Task: estimate the ML-DFT (r2SCAN) result for amorphous Al70Zr22Cu8 oxide (remark: a learned potential made the glass).
Answer: static k value 12.1

Q: What does ML-DFT (r2SCAN) give for amorphous Sn$_{0.63}$Zr$_{0.22}$Si$_{0.15}$O$_{1.128}$N$_{0.581}$ (remark: a learned potential made the glass)?
A: The static k value is 20.1.

Q: What does ML-DFT (r2SCAN) give for amorphous W70Mg25La5 oxide (remark: a learned potential made the glass)?
A: The static k value is 10.1.

Task: estimate the ML-DFT (r2SCAN) result for amorphous As$_{58}$Al$_{16}$Se$_{26}$ (remark: a learned potential made the glass).
Answer: static k value 13.2

Q: What does ML-DFT (r2SCAN) give for amorphous Al56In44 oxide (remark: a learned potential made the glass)?
A: The static k value is 11.7.

Q: What does ML-DFT (r2SCAN) give for amorphous Si69Fe31 oxynitride with 9% N (remark: a learned potential made the glass)?
A: The static k value is 5.88.

Q: What does ML-DFT (r2SCAN) give for amorphous 37.7In$_{2}$O$_{3}$–46.2SiO$_{2}$–16.2Ga$_{2}$O$_{3}$ (mol%) (remark: a learned potential made the glass)?
A: The static k value is 10.9.

Q: What does ML-DFT (r2SCAN) give for amorphous 48HfO$_{2}$–37.7SnO$_{2}$–14.3In$_{2}$O$_{3}$ (mol%) (remark: a learned potential made the glass)?
A: The static k value is 16.7.

Task: estimate the ML-DFT (r2SCAN) result for amorphous ZrO$_{1.085}$N$_{0.61}$ (remark: a learned potential made the glass).
Answer: static k value 28.6

Task: estimate the ML-DFT (r2SCAN) result for amorphous 93La$_{2}$O$_{3}$–7Y$_{2}$O$_{3}$ (mol%) (remark: a learned potential made the glass).
Answer: static k value 25.9

Task: estimate the ML-DFT (r2SCAN) result for amorphous 78.8SrO–21.2La$_{2}$O$_{3}$ (mol%) (remark: a learned potential made the glass).
Answer: static k value 17.2

Q: What does ML-DFT (r2SCAN) give for amorphous Ag44Al42Y14 oxide (remark: a learned potential made the glass)?
A: The static k value is 12.8.

Q: What does ML-DFT (r2SCAN) give for amorphous 80.4TiO$_{2}$–8.7Ta$_{2}$O$_{5}$–10.9GeO$_{2}$ (mol%) (remark: a learned potential made the glass)?
A: The static k value is 24.5.

Q: What does ML-DFT (r2SCAN) give for amorphous La oxynitride with 33% N (remark: a learned potential made the glass)?
A: The static k value is 27.8.

Task: estimate the ML-DFT (r2SCAN) result for amorphous Si70P18K12 oxide (remark: a learned potential made the glass).
Answer: static k value 4.59

Q: What does ML-DFT (r2SCAN) give for amorphous Si$_{0.85}$B$_{0.15}$O$_{0.35}$N$_{1.05}$ (remark: a learned potential made the glass)?
A: The static k value is 7.13.

Q: What does ML-DFT (r2SCAN) give for amorphous Sn55Ga20In16Zn9 oxide (remark: a learned potential made the glass)?
A: The static k value is 14.4.

Task: estimate the ML-DFT (r2SCAN) result for amorphous Al$_{0.49}$Si$_{0.34}$Hf$_{0.17}$O$_{0.702}$N$_{0.702}$ (remark: a learned potential made the glass).
Answer: static k value 10.9

Q: What does ML-DFT (r2SCAN) give for amorphous 91ZrO$_{2}$–9SiO$_{2}$ (mol%) (remark: a learned potential made the glass)?
A: The static k value is 21.9.

Task: estimate the ML-DFT (r2SCAN) result for amorphous Li70Ga19Zr11 oxide (remark: a learned potential made the glass).
Answer: static k value 11.1

Task: estimate the ML-DFT (r2SCAN) result for amorphous 67MgO–33TeO$_{2}$ (mol%) (remark: a learned potential made the glass).
Answer: static k value 12.8

Q: What does ML-DFT (r2SCAN) give for amorphous Mg$_{0.68}$La$_{0.18}$Sr$_{0.14}$O$_{0.591}$N$_{0.333}$ (remark: a learned potential made the glass)?
A: The static k value is 16.0.

Task: estimate the ML-DFT (r2SCAN) result for amorphous Si$_{0.93}$Sc$_{0.07}$O$_{1.31}$N$_{0.437}$ (remark: a learned potential made the glass).
Answer: static k value 5.54

Task: estimate the ML-DFT (r2SCAN) result for amorphous 65ZrO$_{2}$–35SiO$_{2}$ (mol%) (remark: a learned potential made the glass).
Answer: static k value 14.5

Q: What does ML-DFT (r2SCAN) give for amorphous Al41Bi41Ti18 oxynitride with 60% N (remark: a learned potential made the glass)?
A: The static k value is 21.0.

Task: estimate the ML-DFT (r2SCAN) result for amorphous Al54Na39B7 oxide (remark: a learned potential made the glass).
Answer: static k value 7.07

Q: What does ML-DFT (r2SCAN) give for amorphous 58.7Ta$_{2}$O$_{5}$–22.1Al$_{2}$O$_{3}$–11.5Bi$_{2}$O$_{3}$–7.7TiO$_{2}$ (mol%) (remark: a learned potential made the glass)?
A: The static k value is 16.6.

Task: estimate the ML-DFT (r2SCAN) result for amorphous La$_{37}$In$_{20}$Se$_{24}$Te$_{19}$ (remark: a learned potential made the glass).
Answer: static k value 24.9

Task: estimate the ML-DFT (r2SCAN) result for amorphous 80.9ZnO–12.8SiO$_{2}$–6.4In$_{2}$O$_{3}$ (mol%) (remark: a learned potential made the glass).
Answer: static k value 11.8

Q: What does ML-DFT (r2SCAN) give for amorphous 44.9In$_{2}$O$_{3}$–40.6SnO$_{2}$–14.5ZnO (mol%) (remark: a learned potential made the glass)?
A: The static k value is 15.7.

Q: What does ML-DFT (r2SCAN) give for amorphous 59.2MgO–24.6Ga$_{2}$O$_{3}$–16.2Ta$_{2}$O$_{5}$ (mol%) (remark: a learned potential made the glass)?
A: The static k value is 13.0.

Task: estimate the ML-DFT (r2SCAN) result for amorphous La78Si12Co10 oxynitride with 18% N (remark: a learned potential made the glass).
Answer: static k value 24.6